* HgGaAlTe4 (I-4): ML-r2SCAN+rVV10 estimated band gap 1.37 eV
* Ti2MgC(10-11) slab (P63/mmc): ML-PBEsol surface energy 1.80 J/m²
* CsP4O6Cl (P6/mmm): ML-r2SCAN+rVV10 electron effective mass 0.86 electron masses
* VIr on an AlN(10-10) substrate: ML-r2SCAN interface energy 2.55 J/m²